Machine-learning estimates, not calculations

## Ga₄GeO₈ (001) on top of KAuO₂ (010)
estimated r2SCAN+rVV10 results
work of separation: 0.48 J/m²

## R-3m LiPb(10-11) on Fm-3m NbC(100)
estimated r2SCAN+rVV10 results
work of separation: 1.29 J/m²

## ThRh₃ (100) on top of ZnAl₂O₄ (100)
estimated r2SCAN+rVV10 results
remark: this method failed a lab check: work of separation
work of separation: 2.55 J/m²

## ZnTe (111)A on top of MoSe₂ (0001)
estimated r2SCAN+rVV10 results
work of separation: 0.26 J/m²

## Mg₃P₂ (110) on top of SrF₂ (110)
estimated r2SCAN+rVV10 results
work of separation: 1.14 J/m²

## TmTl (110) on top of Ca₂Si (011)
estimated r2SCAN+rVV10 results
remark: this method failed a lab check: work of separation
work of separation: 1.38 J/m²

## Fm-3m Fe3Al(110) on P63/mmc Hf(10-11)
estimated r2SCAN+rVV10 results
work of separation: 3.91 J/m²

## Nb₅Te₄ (110) on top of BaF₂ (110)
estimated r2SCAN+rVV10 results
remark: this method failed a lab check: work of separation
work of separation: 0.4 J/m²

## P63/mmc InSe(0001) on P-1 Mg2V2O7(001)
estimated r2SCAN+rVV10 results
work of separation: 0.28 J/m²

## TaGe₂ (0001) on top of ScNi₂ (111)
estimated r2SCAN+rVV10 results
work of separation: 4.26 J/m²

## Ag (111) on top of ScNi₂ (111)
estimated r2SCAN+rVV10 results
work of separation: 3.02 J/m²

## Pd₃Sn (100) on top of V₃B₄ (110)
estimated r2SCAN+rVV10 results
work of separation: 3.71 J/m²

## AgMg (110) coating on ZrSi (210) (FeB structure)
estimated r2SCAN+rVV10 results
remark: this method has passed no lab check, and failed one on pairs that react
work of separation: 2.13 J/m²

## Fd-3m YNi2(110) on Cmcm CaPtO3(110)
estimated r2SCAN+rVV10 results
remark: this method failed a lab check: work of separation
work of separation: 4.91 J/m²

## NbIr (101) on top of YNi₂ (111)
estimated r2SCAN+rVV10 results
work of separation: 3.65 J/m²

## Sr₂Ru₃O₁₀ (101̄) on top of W₂B (001)
estimated r2SCAN+rVV10 results
work of separation: 5.79 J/m²

## Mo₂N (101) on top of SrIn₂O₄ (101)
estimated r2SCAN+rVV10 results
remark: this method failed a lab check: work of separation
work of separation: 2.43 J/m²

## RhSi (111) on top of V₃Sb (111)
estimated r2SCAN+rVV10 results
work of separation: 4.98 J/m²

## MoP (101̄0) on top of ZrS₂ (0001)
estimated r2SCAN+rVV10 results
remark: this method failed a lab check: work of separation
work of separation: 0.44 J/m²

## Be (101̄0) on top of Tc (0001)
estimated r2SCAN+rVV10 results
work of separation: 4.79 J/m²

## ScB₂ (101̄1) on top of Zr₂InN (101̄0)
estimated r2SCAN+rVV10 results
work of separation: 1.73 J/m²

## WSi₂ (001) on top of hexagonal NbN (101̄2)
estimated r2SCAN+rVV10 results
work of separation: 4.01 J/m²

## Li₂O (111) on top of BaO (100)
estimated r2SCAN+rVV10 results
work of separation: 0.68 J/m²

## Sn (100) on top of V₂AlC (0001)
estimated r2SCAN+rVV10 results
work of separation: 3.27 J/m²

## NaAlF₄ (010) on top of KHoS₂ (0001)
estimated r2SCAN+rVV10 results
work of separation: 0.47 J/m²

## Pt (100) on top of CdGeAs₂ (110)
estimated r2SCAN+rVV10 results
remark: this method failed a lab check: work of separation
work of separation: 3.45 J/m²

## Ti₆O (0001) on top of YZn (100)
estimated r2SCAN+rVV10 results
work of separation: 3.37 J/m²

## F-43m InAs(100) on I-42d CuPN2(101)
estimated r2SCAN+rVV10 results
work of separation: 1.77 J/m²

## Y (0001) coating on LiGaO₂ (100) (β-NaFeO2 structure)
estimated r2SCAN+rVV10 results
remark: this method failed a lab check: a work of adhesion's change between two substrates
work of separation: 2.7 J/m²

## TaSi₂ (101̄1) on top of CaBr₂ (100)
estimated r2SCAN+rVV10 results
remark: this method failed a lab check: work of separation
work of separation: 0.42 J/m²

## Pt₂Ge₃ (100) on top of hexagonal YSi₂ (112̄0)
estimated r2SCAN+rVV10 results
work of separation: 2.32 J/m²

## Li₃Sb (110) on top of Ca₃SiO (001)
estimated r2SCAN+rVV10 results
work of separation: 0.85 J/m²